Estimates, from a fitted model

Table. ML-estimated θ_D [K].
LaNbOSb, 240
S4SbSe4W2Y, 210
F, 160
CHf5Sb3, 260
Ga4HfMn2, 330
H3KO12Ru4, 430
MnBi3Pd, 110
HfRh4V2, 320
CeGe2Zn, 290
NbSnAu, 230
In0.06Er0.94Si1.67, 370
LaSr0.63Ba0.37NiO4, 380
Mg0.99Be0.01O, 940
CoPdTa, 340
PdSb3, 210
Ag3Zr, 250